Machine-learning estimates, not calculations

{"compound": "silicon", "system": "Au interstitial in charge state -1", "method": "ML-estimated HSE06", "migration barrier [eV]": 0.69}
{"compound": "4H-SiC", "system": "N_Si–V_Si pair with charge 0", "method": "ML-r2SCAN", "energy barrier for diffusion (excluding formation) [eV]": 6.55}
{"compound": "ZrO2", "system": "Zn in interstitial configuration, q = 0, monoclinic", "method": "ML-estimated r2SCAN", "energy barrier for diffusion (excluding formation) [eV]": 2.2}
{"compound": "zircon, ZrSiO4", "system": "0 state of Pd in interstitial configuration", "method": "surrogate HSE06", "migration energy [eV]": 0.12}
{"compound": "AlAs", "system": "Ca on interstitial sites [+2], zinc-blende", "method": "estimated HSE06", "activation energy for migration [eV]": 1.5}
{"compound": "YF3", "space_group": "Pnma", "system": "migration of interstitial tantalum, orthorhombic, charge +3", "method": "ML-r2SCAN", "energy barrier for diffusion (excluding formation) [eV]": 2.06}
{"compound": "ZnS", "system": "interstitially diffusing Ge carrying total charge +1, zinc-blende", "method": "estimated HSE06", "long-range migration barrier [eV]": 0.76}
{"compound": "Ga2O3", "space_group": "C2/m", "system": "Pd migration by the interstitial mechanism, β-phase, charge +2", "method": "surrogate r2SCAN", "activation energy for migration [eV]": 0.84}
{"compound": "ZnTe", "space_group": "F-43m", "system": "Cu migration by the vacancy mechanism, zinc-blende, on Zn's site, paired with a vacancy of Zn, charge -1", "method": "ML-estimated r2SCAN", "migration energy [eV]": 1.28}
{"compound": "CaF2", "system": "Ni(Ca) diffusing via V(Ca) in the -2 charge state, fluorite-type", "method": "ML-predicted HSE06", "diffusion barrier [eV]": 1.79}
{"compound": "Al2O3", "space_group": "C2/m", "system": "Sc migration by the interstitial mechanism, θ-phase, charge +1", "method": "estimated r2SCAN", "kinetic barrier to long-range diffusion [eV]": 0.97}
{"compound": "ZnSe", "system": "interstitial Pd with charge 0, zinc-blende", "method": "surrogate r2SCAN", "hopping barrier for long-range diffusion [eV]": 0.4}
{"compound": "TiO2", "system": "Zn on Ti moving with a neighbouring V_Ti, q = -4, anatase", "method": "ML-predicted r2SCAN", "energy barrier for diffusion (excluding formation) [eV]": 2.36}
{"compound": "wurtzite GaN", "system": "interstitial S atom carrying total charge -2", "method": "ML-estimated HSE06", "hopping barrier for long-range diffusion [eV]": 1.26}
{"compound": "BAs", "system": "interstitial Br atom, q = +1, zinc-blende", "method": "ML-predicted HSE06", "energy barrier for diffusion (excluding formation) [eV]": 1.72}
{"compound": "quartz-type GeO2", "system": "C on interstitial sites [+4]", "method": "estimated r2SCAN", "migration barrier [eV]": 1.31}
{"compound": "hafnon, HfSiO4", "system": "Bi on interstitial sites in the +5 charge state", "method": "surrogate HSE06", "hopping barrier for long-range diffusion [eV]": 1.6}
{"compound": "BN", "system": "-5 state of vacancy-mediated Na_B (V_B partner), zinc-blende", "method": "surrogate r2SCAN", "migration barrier [eV]": 3.28}
{"compound": "diamond", "system": "interstitially diffusing Mo with charge +1", "method": "ML-HSE06", "hopping barrier for long-range diffusion [eV]": 2.83}
{"compound": "InP", "system": "S_P + V_P complex carrying total charge -2, zinc-blende", "method": "ML-predicted HSE06", "diffusion barrier [eV]": 2.4}
{"compound": "bixbyite Y2O3", "system": "W interstitial, q = 0", "method": "ML-estimated r2SCAN", "energy barrier for diffusion (excluding formation) [eV]": 1.78}
{"compound": "BeO", "space_group": "P63mc", "system": "Zr migration by the vacancy mechanism, wurtzite, on Be's site, paired with a vacancy of Be, charge -2", "method": "ML-HSE06", "migration energy [eV]": 2.38}
{"compound": "wurtzite AlN", "system": "interstitially diffusing Se with charge 0", "method": "ML-predicted r2SCAN", "migration barrier [eV]": 1.44}
{"compound": "rhombohedral LiTaO3", "system": "interstitial H atoms in charge state -1", "method": "ML-r2SCAN", "migration energy [eV]": 0.76}
{"compound": "TiSi2", "space_group": "Fddd", "system": "substitutional Pd on the Si sublattice diffusing with a Si vacancy, C54", "method": "surrogate r2SCAN", "kinetic barrier to long-range diffusion [eV]": 1.27}
{"compound": "WSe2", "space_group": "P63/mmc", "system": "migration of interstitial Fe, bulk 2H, charge 0", "method": "ML-predicted r2SCAN", "migration barrier [eV]": 1.03}
{"compound": "SnO2", "space_group": "P42/mnm", "system": "arsenic migration by the interstitial mechanism, rutile, charge -1", "method": "ML-predicted HSE06", "kinetic barrier to long-range diffusion [eV]": 0.93}
{"compound": "Si3N4", "space_group": "P63/m", "system": "+3 state of Y on interstitial sites, β-phase", "method": "ML-HSE06", "rate-limiting migration barrier [eV]": 0.37}
{"compound": "GaSb", "system": "interstitial Pd atoms with charge +2, zinc-blende", "method": "ML-HSE06", "energy barrier for diffusion (excluding formation) [eV]": 0.62}